Neural-network predictions for known or invented materials

| Compound | Space group | Case | Functional | Work function [eV] |
|---|---|---|---|---|
| intermetallic HfPd4Zn3 | P4/mmm, no. 123 | (101) slab | ML-r2SCAN | 4.5 |